Machine-learning estimates, not calculations

Si2N2O (Cmc21), Ba occupying one Si site as a nearest neighbour of the Be_Si substitutional defect; estimated HSE06; complex binding energy, Ba_Si(0) + Be_Si(0) → Ba_Si–Be_Si(0) 2.79 eV
diamond cubic Si (Fd-3m), Cl_i defect as a nearest neighbour of the C interstitial; ML-HSE06; complex binding energy for total charge 0 2.15 eV
bulk hexagonal BN, Ca at a site normally held by B next to the B vacancy; surrogate HSE06; fixed-charge binding energy (q = -3) 1 eV
crystalline InGaZnO4, with Ga and Zn ordered in rows, Ca-on-Zn substitution next to Zn on the Ga sublattice; estimated HSE06; pair binding energy (Ca_Zn(0) + Zn_Ga(-1) → Ca_Zn–Zn_Ga(-1)) 0.01 eV
HfZrO4 (Pc), one Zn atom in place of a host Zr atom and the W-on-Hf substitution side by side, an ordered alloy; surrogate HSE06; charge-conserving binding energy for W_Hf(+2) + Zn_Zr(0) → W_Hf–Zn_Zr(+2) 0.49 eV
zinc-blende SiGe (F-43m), Ge at a site normally held by Si in the first coordination shell of S occupying one Si site, an ordered alloy; ML-HSE06; stabilization energy of the pair in Ge_Si(0) + S_Si(0) → Ge_Si–S_Si(0) 0.13 eV
rutile GeO2, substitutional Sc on the Ge site directly beside one H atom in an interstitial position; ML-estimated HSE06; binding energy (positive if they attract) (Sc_Ge(-1) + H_i(+1) → Sc_Ge–H_i(0)) 0.74 eV
m-HfO2, Ba_Hf substitutional defect in the first coordination shell of O at an interstitial site; surrogate HSE06; association energy for Ba_Hf(-2) + O_i(0) → Ba_Hf–O_i(-2) 0.97 eV
2H-WSe2, Hf_W-H_i pair; ML-HSE06; defect-pair binding energy for Hf_W(-2) + H_i(+1) → Hf_W–H_i(-1) 1.12 eV
c-In2O3, nearest-neighbour configuration of C on the In sublattice and a single Ga atom replacing In; estimated HSE06; E_B (neutral) 0.33 eV
m-ZrO2, Cu on Zr's site next to Sc on Zr's site; estimated HSE06; charge-neutral pair binding energy 0.91 eV
hexagonal La2O3, substitutional Be on the La sublattice paired with Zr in place of one La atom; ML-HSE06; complex binding energy, Be_La(-1) + Zr_La(+1) → Be_La–Zr_La(0) 0.5 eV
zinc-blende GaAs (F-43m), vacancy on the gallium site paired with a fluorine interstitial; surrogate HSE06; binding energy (positive if they attract) (v_Ga(0) + F_i(+1) → v_Ga–F_i(+1)) 1.27 eV
wurtzite GaN, interstitial Cu paired with a Cu atom at an interstitial site; surrogate HSE06; binding energy for Cu_i(+1) + Cu_i(+2) → Cu_i–Cu_i(+3) -0.6 eV
wurtzite ZnO, Te in place of one O atom paired with a vacancy on the O site; estimated HSE06; fixed-charge binding energy (q = 0) 0.57 eV
cubic BAs (F-43m), Hf_B substitution paired with a Sb_B substitution; ML-estimated HSE06; stabilization energy of the pair in Hf_B(+1) + Sb_B(+1) → Hf_B–Sb_B(+2) -0.37 eV
cubic diamond (carbon), substitutional vanadium paired with substitutional N; ML-estimated HSE; E_bind for N_C[1+] + vanadium_C[0] -> (N_C–vanadium_C)[1+] (> 0 is attractive) 2.14 eV
germanium, complex of C replacing a Ge atom and Te on the Ge site; ML-HSE06; binding energy for all-neutral constituents 0.42 eV
3C-SiC, B on C's site next to interstitial Cr; ML-HSE06; reaction energy gain for B_C(0) + Cr_i(+3) → B_C–Cr_i(+3) 2.07 eV
corundum (Al2O3), Fe on the Al site paired with an extra, interstitial O atom; ML-predicted HSE06; binding energy when E_F lies at the valence band's top -0.64 eV
3C-GaP, Cl_P-Se_P pair; surrogate HSE06; binding energy associated with Cl_P(+2) + Se_P(+1) → Cl_P–Se_P(+3) -0.61 eV
zinc-blende ZnS (F-43m), Cd occupying one Zn site and Ni substituting for Zn side by side; surrogate HSE06; stabilization energy of the pair in Cd_Zn(0) + Ni_Zn(+1) → Cd_Zn–Ni_Zn(+1) 0.14 eV
monoclinic Ga2O3, interstitial Cr atom directly beside S on the O sublattice; ML-estimated HSE06; binding energy (positive if they attract) (S_O(0) + Cr_i(+2) → S_O–Cr_i(+2)) 0.03 eV
α-quartz SiO2, Nb in place of one Si atom paired with P in place of one Si atom; estimated HSE06; pair binding energy (Nb_Si(-1) + P_Si(-1) → Nb_Si–P_Si(-2)) 0.56 eV